A fitted model's guesses for real and hypothetical materials (not first-principles results).

formula & symmetry & theory & remark & gap slope with pressure [meV/GPa] \\
\hline
ZnSc2TiO6 & R3, No. 146 & ML-r2SCAN & - & 3 \\
Sr2NdCu2NbO8 & P4/mmm & ML-r2SCAN & 4f levels left out & 2 \\
Y2Ge6Sb4O21 & P21/m, No. 11 & ML-r2SCAN+rVV10 & - & -15 \\
SrCaVFeO6 & P-1, No. 2 & ML-r2SCAN+U & - & -5 \\
C16H12CoN6S2 & C2/c & ML-r2SCAN+rVV10 & - & -23 \\
CuIn2F8 & P-1, No. 2 & ML-r2SCAN+rVV10 & - & -23 \\
Sr3CaSc2O9 & P21/c & ML-r2SCAN & - & 11 \\
AlInTe4 & Cmce & ML-r2SCAN+rVV10 & - & -79 \\
CoTe2O5 & Pbcn & ML-r2SCAN+U & - & -34 \\
K3Tl(TeO3)2 & P3, No. 143 & ML-r2SCAN+rVV10 & - & -100 \\
Li2AgSb & F-43m, No. 216 & ML-r2SCAN & - & 86 \\
LiMg12Ni4TcO18 & P4/nmm & ML-r2SCAN+U & - & -5 \\
Ra2Pt3O8 & C2/m & ML-r2SCAN & - & 12 \\
SrZrF6 & Cmme, No. 67 & ML-r2SCAN & - & 18 \\
CsSc3Sn9P16 & Pnma, No. 62 & ML-r2SCAN+rVV10 & - & -9 \\
BaK2FeO2 & I4/mmm & ML-r2SCAN & - & 17 \\
YFeS3 & Fddd, No. 70 & ML-r2SCAN+rVV10 & - & -31 \\
TaO(PO4) & Pnma, No. 62 & ML-r2SCAN & - & 27 \\
RbBa2MgMoN5 & C2/m, No. 12 & ML-r2SCAN & - & 22 \\
ScSbS3 & R3c, No. 161 & ML-r2SCAN+rVV10 & - & -41 \\
Rb3LiTc2Br6Cl6 & P4/mmm, No. 123 & ML-r2SCAN+rVV10 & - & -61 \\
NdCu3Co4O12 & Im-3, No. 204 & ML-r2SCAN+U & 4f levels left out & 4 \\
NaLi2SiF8 & P2/m, No. 10 & ML-r2SCAN & - & 6 \\
K3Sr15NbPb9O11 & P-1 & ML-r2SCAN+rVV10 & - & -6 \\
Mg2TeSe & P-4m2, No. 115 & ML-r2SCAN & - & 71 \\
TiGeRuO6 & Pmn21, No. 31 & ML-r2SCAN & - & -4 \\
Cd2ZnSe3 & Imm2 & ML-r2SCAN & - & 46 \\
ZnH2Te2O8 & P21/c, No. 14 & ML-r2SCAN & - & 40 \\
Rb2TlBiF6 & Fm-3m & ML-r2SCAN & - & -163 \\
MnBaTe2 & P-4m2 & ML-r2SCAN+rVV10 & - & -75 \\
C13H14AgBrN2O4S2 & P-1 & ML-r2SCAN+rVV10 & - & -98 \\
Rb2Zn3F8 & C2/m, No. 12 & ML-r2SCAN & - & 37 \\